# Neural-network predictions for known or invented materials (not first-principles results)

According to ML-r2SCAN+rVV10 with HSE06 band edges, GdScO3(001) covered by ScGe(001) (remark: this method failed a lab check; 4f levels left out) has a barrier height ΦBn of 2.62 eV.